{"formula": "Cu3Ba6Ge2Te10Se", "sg": "P1, triclinic", "case": "antimony on the selenium site (Sb_Se)", "xc": "ML-r2SCAN+rVV10 with HSE06 band edges", "remark": "further charges may be stable", "charge-state transition level (0/−) referenced to the VBM [eV]": 0.5}
{"formula": "Zr2RhCu", "sg": "Cmcm", "xc": "ML-r2SCAN", "plasma frequency [eV]": 3.2}
{"formula": "SnBi2O4", "sg": "P4_2/mbc, tetragonal", "xc": "ML-r2SCAN+rVV10", "bulk elastic modulus [GPa]": 43}
{"formula": "amorphous 54.9Na2O–36.1GeO2–9B2O3 (mol%)", "xc": "ML-r2SCAN", "remark": "a learned potential made the glass", "static relative permittivity": 8}